Machine-learning estimates, not calculations

formula	functional	remark	work of separation W_sep [J/m^2]
cubic NbC(100) on a zinc-blende ZnTe(100) substrate	ML-predicted r2SCAN+rVV10	this method failed a lab check: work of separation	0.91
F-43m GaN(100) on Pnna GeAsSe(001)	ML-predicted r2SCAN+rVV10	-	0.56
α-Ta(110) on a rhombohedral IrF3(10-14) substrate	ML-predicted r2SCAN+rVV10	this method failed a lab check: work of separation	4.87
Im-3m Ta(100) on P63/m Nb3Se4(10-10)	ML-predicted r2SCAN+rVV10	-	2.28